Surrogate-model predictions

Calculations on the hexagonal neodymium(0001)/fluorite calcium fluoride (111) interface with ML-predicted r²SCAN+rVV10 (remark: this method failed a lab check: work of separation) yield an ideal work of separation of 0.78 J/m². With ML-predicted r²SCAN+rVV10, we obtain for the tetragonal molybdenum disilicide (001)/X1-La2SiO5(010) interface (remark: this method failed a lab check: work of separation) an ideal work of separation of 1.36 J/m². With ML-predicted r²SCAN+rVV10, we obtain for the tetragonal NbPd3(112)/hexagonal ruthenium(0001) interface an ideal work of separation of 5.13 J/m². With ML-predicted r²SCAN+rVV10, we obtain for the tetragonal Zr3Te(110)/orthorhombic perovskite sodium magnesium fluoride (010) interface (remark: this method failed a lab check: work of separation) an ideal work of separation of 1.04 J/m². With ML-predicted r²SCAN+rVV10, we obtain for the tetragonal Nb5Se4(110)/tetragonal HfSiS(001) interface an ideal work of separation of 0.75 J/m². Calculations on the CsCl-type TbZn(110)/cubic indium arsenide (110) interface with ML-predicted r²SCAN+rVV10 (remark: this method failed a lab check: work of separation) yield an ideal work of separation of 1.73 J/m². Calculations on Pm-3m LaPd3(100) on Imma BaAg2(011) with ML-predicted r²SCAN+rVV10 yield an ideal work of separation of 2.14 J/m². Calculations on the hexagonal lanthanum(0001)/tetragonal Cs2HgO2(101) interface with ML-predicted r²SCAN+rVV10 (remark: this method failed a lab check: work of separation) yield an ideal work of separation of 1.48 J/m². With ML-predicted r²SCAN+rVV10, we obtain for the hexagonal neodymium(0001)/hexagonal pentatitanium trisilicide (0001) interface an ideal work of separation of 2.79 J/m². Calculations on P4/mmm NbRu(110) on Pm-3m RuAl(110) with ML-predicted r²SCAN+rVV10 yield an ideal work of separation of 5.42 J/m². Calculations on the hexagonal BaAg5(0001)/cubic cesium fluoride (100) interface with ML-predicted r²SCAN+rVV10 (remark: this method failed a lab check: work of separation) yield an ideal work of separation of 0.48 J/m². With ML-predicted r²SCAN+rVV10, we obtain for the hexagonal nickel antimonide (0001)/tetragonal Sr4As2O(110) interface (remark: this method failed a lab check: work of separation) an ideal work of separation of 1.6 J/m². Calculations on I4/mcm Ta2Ni(110) on Fm-3m Co(100) with ML-predicted r²SCAN+rVV10 yield an ideal work of separation of 5.32 J/m². With ML-predicted r²SCAN+rVV10, we obtain for the cubic aluminum phosphide (110)/monoclinic Cu2SiSe3(010) interface an ideal work of separation of 1.78 J/m². With ML-predicted r²SCAN+rVV10, we obtain for the B27-TiB(001)/cubic cesium auride (100) interface (remark: this method failed a lab check: work of separation) an ideal work of separation of 1.58 J/m². Calculations on the trigonal titanium diselenide (0001)/cubic Pd13Te3(111) interface with ML-predicted r²SCAN+rVV10 yield an ideal work of separation of 1.32 J/m². Calculations on the calcium(111)/yttrium orthoaluminate (100) (orthorhombic perovskite type) interface with ML-predicted r²SCAN+rVV10 (remark: this method failed a lab check: a work of adhesion's change between two substrates) yield an ideal work of separation of 1.17 J/m². With ML-predicted r²SCAN+rVV10, we obtain for the lithium(110)/Mg-terminated magnesium diboride (0001) (aluminium diboride type) interface (remark: this method has passed no lab check, and failed one on pairs that react) an ideal work of separation of 1.37 J/m². Calculations on the cubic ZrRh3(100)/cubic cadmium fluoride (111) interface with ML-predicted r²SCAN+rVV10 (remark: this method failed a lab check: work of separation) yield an ideal work of separation of 1.61 J/m². With ML-predicted r²SCAN+rVV10, we obtain for the cubic aluminum phosphide (111)A/indium monoselenide (0001) [P-6m2] interface an ideal work of separation of 0.54 J/m². With ML-predicted r²SCAN+rVV10, we obtain for P21/c Pb2O3(10-2) on P42/mnm ZnF2(101) an ideal work of separation of 0.66 J/m². With ML-predicted r²SCAN+rVV10, we obtain for the hexagonal yttrium diboride (10-11)/tetragonal Ga2AsP(100) [zincblende (110)] interface (remark: this method failed a lab check: work of separation) an ideal work of separation of 2.03 J/m². Calculations on the CsCl-type SmRh(110)/rhombohedral RbDyO2(0001) interface with ML-predicted r²SCAN+rVV10 (remark: this method failed a lab check: work of separation) yield an ideal work of separation of 0.28 J/m². Calculations on Pm-3m LaCd(111) on P63/mmc Ta2GaC(0001) with ML-predicted r²SCAN+rVV10 yield an ideal work of separation of 2.9 J/m². Calculations on the orthorhombic Ru5Si3(010)/marcasite-type nickel diantimonide (010) interface with ML-predicted r²SCAN+rVV10 yield an ideal work of separation of 3.06 J/m². Calculations on the rhombohedral Bi2GeTe4(0001)/rhombohedral Ca2PI(0001) interface with ML-predicted r²SCAN+rVV10 yield an ideal work of separation of 0.17 J/m². With ML-predicted r²SCAN+rVV10, we obtain for the MAX-phase Zr2InN(0001)/trigonal Sb2Te(0001) interface an ideal work of separation of 2.13 J/m². With ML-predicted r²SCAN+rVV10, we obtain for the A15 Nb3Au(111)/hexagonal tungsten disulfide (0001) interface (remark: this method failed a lab check: work of separation) an ideal work of separation of 1.26 J/m². Calculations on the cubic V3Sn(111)/rhombohedral PtTe(0001) interface with ML-predicted r²SCAN+rVV10 yield an ideal work of separation of 2.45 J/m². Calculations on the cubic zinc selenide (111)B/rhombohedral KTbS2(0001) interface with ML-predicted r²SCAN+rVV10 yield an ideal work of separation of 0.74 J/m². With ML-predicted r²SCAN+rVV10, we obtain for the tetragonal AlInP2(001) [zincblende (100)]/orthorhombic PdP2O6(010) interface an ideal work of separation of 0.65 J/m². Calculations on the orthorhombic CaAg(010)/monoclinic HgCdO2(11-1) interface with ML-predicted r²SCAN+rVV10 (remark: this method failed a lab check: work of separation) yield an ideal work of separation of 2.42 J/m².